These calculated values have been blurred a little, so none is exact

compound  space group  case  method  remark  result
wurtzite GaN  -  As replacing a N atom next to substitutional Be on the Ga sublattice  approximate HSE06  As_N–Be_Ga(+4) can rearrange into a lower defect; As_N–Be_Ga(+4) has rearranged away from the named sites; As_N–Be_Ga(+4) may not be converged; As_N–Be_Ga can rearrange into a lower defect  transition level above valence band (+4/+2) 0.3 eV
wurtzite AlN  -  interstitial Ru atom [+2]  approximate r2SCAN  -  activation energy for migration (within the (0 0 1) plane) 3.67 eV
HfO2  P21/c  cobalt migration by the interstitial mechanism, monoclinic, charge +2, unpaired electrons: 1  approximate r2SCAN  If the spin changes on the way, to 3 unpaired electrons, the barrier in r2SCAN could be as low as 3.10 eV; If the spin changes on the way, to 3 unpaired electrons, the barrier in HSE06 could be as low as 2.89 eV  diffusion barrier (along [1 0 1]) 3.48 eV
zinc-blende ZnSe  -  Li on the Zn sublattice as a nearest neighbour of one Al atom in place of a host Zn atom  approximate HSE06  -  binding energy evaluated at the conduction band's bottom 0.56 eV
rutile GeO2  -  complex of Ga substituting for Ge and a Ga atom occupying a Ge site  approximate HSE06  -  complex binding energy with E_F at mid-gap -0.38 eV
wurtzite ZnO  -  Na atom occupying a Zn site paired with interstitial H  approximate HSE06  a level of Na_Zn may be missing  complex binding energy, Na_Zn(-1) + H_i(+1) → Na_Zn–H_i(0) 1.29 eV
zinc-blende GaSb  -  complex of a vacancy left by a missing Ga atom and a single Sb vacancy at nearest-neighbour separation  approximate HSE06  -  ε(0/-2) referenced to the valence band edge 0.08 eV
zinc-blende SiGe  -  V_Si-H_i pair, an ordered alloy  approximate HSE06  -  binding energy (positive if they attract) (v_Si(0) + H_i(+1) → v_Si–H_i(+1)) 1.56 eV
diamond cubic Si  Fd-3m  Au on the Si sublattice adjacent to the In-on-Si substitution  approximate HSE06  -  +1/0 level, VBM-referenced 0.07 eV
4H-SiC  -  B_Si-Ga_Si pair  approximate HSE06  -  energy of the 0/-1 transition above the valence band top 0.05 eV
α-quartz SiO2  -  Cu_i defect adjacent to C on the O sublattice  approximate HSE06  -  ε(+2/+1) − E_V 1.03 eV
β-Ga2O3  C2/m  In occupying one Ga site next to substitutional C on the O site  approximate HSE06  the host may rearrange around C_O–In_Ga(+2)  charge transition level (+2/0) below the conduction band minimum 1.84 eV
InGaZnO4  P2/m  nearest-neighbor pair of Sn on the In site and substitutional Si on the Ga sublattice, an ordered alloy  approximate HSE06  -  binding energy for all-neutral constituents -0.48 eV
B3 AlAs  -  O occupying one As site as a nearest neighbour of a single C atom replacing As  approximate HSE06  -  binding energy (positive if they attract) (C_As(-1) + O_As(+1) → C_As–O_As(0)) 0.79 eV
zinc-blende GaAs  -  B substituting for Ga and As substituting for Ga side by side  approximate HSE06  -  complex binding energy for total charge +1 0.05 eV
HfZrO4  Pc  interstitial Pt atom in charge state +2, ordered ferroelectric  approximate HSE06  -  migration barrier (along [1 0 0]) 1.92 eV
2H-WSe2  P63/mmc  complex of the Ta-on-W substitution and a vacancy left by a missing W atom at nearest-neighbour separation  approximate HSE06  at or just beyond a band edge in HSE06  ε(+1/0) referenced to the valence band edge 0.2 eV
rock-salt MgO  -  interstitial Ti atom in the +4 charge state  approximate r2SCAN  In r2SCAN another form that isn't compact lies up to 0.3 eV below the one that the barrier counts from  hopping barrier for long-range diffusion (in all three dimensions) 2.85 eV
wurtzite BeO  P63mc  B in place of one Be atom next to B at a Be site  approximate HSE06  -  energy lowering upon pairing, B_Be(-1) + B_Be(0) → B_Be–B_Be(-1) 2.95 eV
bulk 2H-MoS2  -  N_S-V_Mo pair  approximate HSE06  the host may rearrange around N_S–v_Mo(-2); the host may rearrange around N_S–v_Mo(-3); N_S–v_Mo(-3) may not be converged; N_S–v_Mo can rearrange into a lower defect  transition level above valence band (-2/-3) 0.74 eV
cubic BN  -  C at a B site next to C in place of one N atom  approximate HSE06  -  binding energy of the 0 complex 2.15 eV
theta-Al2O3  -  V_Al-V_O complex  approximate HSE06  v_Al(+2) can rearrange into a lower defect; the host may rearrange around v_Al(+2)  binding energy evaluated at the valence band's top 0.68 eV
Y3Al5O12  -  Au(i) with charge +1, garnet  approximate r2SCAN  -  rate-limiting migration barrier (in all three dimensions) 0.64 eV
bixbyite In2O3  Ia-3  Al substituting for In as a nearest neighbour of a single Ge atom replacing In  approximate HSE06  -  neutral binding energy 0 eV